Approximate values: calculated results with some random noise added.

The short answer is that the approximate r²SCAN interface segregation energy with respect to a bulk-like site in GaAs for nitrogen substituted for arsenic at the interface of Al0.25Ga0.75As grown on GaAs(001) (0.78×10¹⁴ cm⁻²) is about -0.3 eV.
Within approximate r2SCAN with HSE06 band edges, the Schottky barrier height for holes for RhSi on ZnS(110) (remark: this method failed a lab check: a barrier's change between two contacts on one III–V crystal; this method failed a lab check: a barrier's change between two nitrides or other such compounds on Si or Ge) comes to 1.85 eV.
In this work, the (-/0) level relative to the valence band maximum for Ge on Si's site next to a vacancy of Si in α-quartz SiO2 (P3221) (remark: Ge_Si–v_Si(-1) may not be converged; Ge_Si–v_Si can rearrange into a lower defect) at the approximate HSE06 level is 3.48 eV.
The predicted association energy (energy released on pairing) for Fermi energy at mid-gap for a pair made of H at an interstitial site and a missing Si atom in beta-Si3N4 (P63/m, hexagonal) (remark: v_Si can rearrange into a lower defect), using approximate HSE06, is about 4.03 eV.
For cubic ZrO2 (111)/ZnSnSb2 (101), approximate r2SCAN+rVV10 gives the work of separation as about 1.02 J/m².
For the minimum computed energy of the pair at 5.36 Å relative to the pair at its shortest separation (total charge -2) of a pair made of a substitutional Sr impurity at the La site and a substitutional Ca impurity at the La site in rhombohedral LaAlO3 (R-3c, rhombohedral), approximate r²SCAN yields about -0.26 eV.
The entry for a pair made of H at an interstitial site and a substitutional Mg impurity at the Si site in α-quartz SiO2 records the approximate HSE06 (-/0) level's depth below the conduction band minimum as about 5.6 eV.
